* Ta$_{4}$Ti$_{3}$Nb$_{3}$Al$_{2}$V$_{3}$ (P1): ML-r2SCAN E$_{coh}$ with spin-orbit coupling 5.69 eV atom⁻¹
* AlCo2 (Fd-3m), neutral Al vacancy, Al-rich: ML-r2SCAN change in total magnetic moment 1.43 μ_B
* ScAl2Ru3 (P4/mmm): ML-r2SCAN C11 304 GPa
* Al3In2Ga3N8 (I4/mmm): ML-r2SCAN infrared intensity I$_{IR}$ of the strongest IR-active phonon 5161 km/mol
* P63/mmc La(0001) on P63/mmc MoSe2(0001): ML-r2SCAN+rVV10 shortest nearest-neighbor distance across the interface 3.01 Å
* Ba8Ga3CoSi6Ge2 (Pbam): ML-r2SCAN imaginary part of the interband dielectric function at 5 eV 6.54
* Sr$_{2}$GeSe$_{4}$ (Ama2), H interstitial (H$_{i}$), in the growth that favours it most: ML-r2SCAN+rVV10 with HSE06 band edges (remark: further charges may be stable) formation energy (charge -1, Fermi level at VBM) 3.72 eV
* CaMoSiO6 (P21212), Mo vacancy, in the growth that favours it most: ML-r2SCAN+rVV10 with HSE06 band edges (remark: further charges may be stable) formation energy (charge +1, Fermi level at VBM) 5.68 eV